Machine-learning estimates, not calculations

[ML-estimated r2SCAN+rVV10] tetragonal Zr2Ni (211) covered by fcc Co (110): W_sep = 4.55 J/m²
[ML-estimated r2SCAN+rVV10] hexagonal Ti (10-10) covered by orthorhombic Nb2B3 (010): W_sep = 4.42 J/m²
[ML-estimated r2SCAN+rVV10] Al (111) on a Ta-terminated Ta2B (001) (CuAl2 type) substrate (remark: this method has passed no lab check, and failed one on pairs that react): W_sep = 3.6 J/m²
[ML-estimated r2SCAN+rVV10] rhombohedral Bi (0001) covered by fluorite-type PrH2 (110): W_sep = 0.97 J/m²
[ML-estimated r2SCAN+rVV10] Fm-3m RbCl(100) on Ibam Ba2ZnAs2(010): W_sep = 0.57 J/m²
[ML-estimated r2SCAN+rVV10] cubic ZnS (110) covered by orthorhombic LaGaO3 (110): W_sep = 0.8 J/m²
[ML-estimated r2SCAN+rVV10] NaTl-type LiGa (111) covered by orthorhombic TiGe2 (001): W_sep = 1.26 J/m²
[ML-estimated r2SCAN+rVV10] P63/mmc Be(10-10) on Pm-3m LaZn(100): W_sep = 2.86 J/m²
[ML-estimated r2SCAN+rVV10] L21 Co2FeSi (110) covered by α-MoGe2 (001): W_sep = 3.69 J/m²
[ML-estimated r2SCAN+rVV10] Pnnm CrB4(001) on Fd-3m SrPd2(111): W_sep = 2.48 J/m²
[ML-estimated r2SCAN+rVV10] orthorhombic AlInN2 (010) [wurtzite (10-10)] covered by wolframite-type NiWO4 (120): W_sep = 1.36 J/m²
[ML-estimated r2SCAN+rVV10] hexagonal ZnS (10-10) [4H polytype] covered by trigonal Tm2O2S (0001): W_sep = 0.8 J/m²
[ML-estimated r2SCAN+rVV10] cubic La2Hf2O7 (110) covered by cubic Rb3AuO (110): W_sep = 1 J/m²
[ML-estimated r2SCAN+rVV10] cubic YN (100) covered by hexagonal Na3P (0001): W_sep = 0.47 J/m²
[ML-estimated r2SCAN+rVV10] orthorhombic Pt2Ge3 (100) covered by orthorhombic NiSi (011): W_sep = 2.7 J/m²
[ML-estimated r2SCAN+rVV10] α-Cr2O3 (01-12) covered by tetragonal MoO2 (101) (remark: this method failed a lab check: work of separation): W_sep = 3.4 J/m²